Surrogate-model predictions for known or invented materials.

| Compound | Space group | System | Theory | Remark | Result |
|---|---|---|---|---|---|
| MnSF2 | Pnna | - | ML-r²SCAN+rVV10 shifted to the HSE06 gap | - | onset of direct absorption at 1 per μm 2.5 eV |
| HgCd3S4 | Pm | - | ML-DFT (r2SCAN) | - | largest shear d 20 pC/N |
| CuRuZrMg | P4mm, No. 99 | - | ML-DFT (r2SCAN) | - | reflectance (650 nm) 54 % |
| Sc4Fe | I4/mmm | - | ML-DFT (r2SCAN) | - | mean sound speed 3.4 km/s |
| Ru₄CaB₄ | P4₂/n, No. 86 | neutral Ru monovacancy (V_Ru), Ru-rich limit | ML-DFT (r2SCAN) | - | change of net moment 0.0 μB |
| Pd₁₁Co₃Be₁₅Yb₂ | Cmmm, No. 65 | - | ML-DFT (r2SCAN) | - | size of the spin polarisation at Fermi level 1 % |
| InAu₆Y₅ | Immm, No. 71 | - | ML-DFT (r2SCAN) | - | states at Fermi level 0.50 per eV per atom |
| Y2Ni2Al3 | Cmcm | neutral Ni vacancy, Ni-rich | ML-DFT (r2SCAN) | - | unrelaxed formation energy 1.8 eV |
| Bi6TcO12 | I-4 | - | ML-DFT (r2SCAN) | - | electron mass (along c) 4 m_e |
| Au₂C₇ | C2/m, No. 12 | - | ML-DFT (r2SCAN) | - | r2SCAN gap without the coupling 0.5 eV |
| Mo(110) in contact with bixbyite-type In₂O₃(110) | - | - | ML-r²SCAN+rVV10 | this method failed a lab check | contact angle 103 degrees |
| Y₂W₂O₁₃Te₂ | P1̄, No. 2 | - | ML-r²SCAN + spin-orbit coupling | - | conduction spin splitting 0 meV |